However they are worded, all statements below give machine-learned estimates of the named method's results, not calculations or measurements. Some random noise has been added.

At the ML-predicted r2SCAN level, the film-substrate work of separation (including relaxation, with the impurity remaining on the surface where it is more stable) for an overlayer of Rh(001) on ZrO2(100) (polar orthorhombic hafnia structure) with N at 1/2 monolayer coverage at the buried interface (remark: not checked against measurements) is 0.62 J/m².
In ML-predicted r2SCAN, the interfacial segregation energy associated with amorphous Ca0.8Ge0.2O1.2 on SiGe(001) with the Sb_Si substitutional defect at the interface (remark: an idealized interface; a learned potential made the glass) is -0.36 eV.
Method: ML-predicted HSE06; property: defect-pair binding energy; structure: N on the O sublattice paired with Se substituting for O at nearest-neighbour distance in tetragonal SrTiO3 (remark: all defects neutral); value: about -0.1 eV.
[ML-predicted HSE06] The neutral-state binding energy for substitutional Ge on the In site paired with a single Zn interstitial at nearest-neighbour distance in zinc-blende InP is 0.5 eV.
What does ML-predicted r2SCAN give for the best-site segregation energy of an interface between Au (fcc) and Si(111) containing the P_Si substitutional defect (remark: an idealized interface)? -1.0 eV.
Here the relaxed separation energy per unit area for the Ag(001)/tetragonal zirconia-type ZrO2(101) boundary decorated with 2.9 atoms of Ti per square nanometre (remark: this method failed a lab check: a work of adhesion's change between two substrates) is given by ML-predicted r2SCAN+rVV10 as 1.39 J/m2.
